## hexagonal BeLa₃LuS₇ [P6₃]
ML-r2SCAN shifted to the HSE06 gap results
threshold energy for direct absorption of 10 per micrometer: 3.6 eV